Formula  Space group  Functional  Result
PbZn₂(BO₃)₂  Pccn  ML-DFT (r2SCAN)  r2SCAN gap without SOC 3.92 eV
La3RuBr3  I4132  ML-r2SCAN+rVV10  reflectivity at 450 nm 31.1 %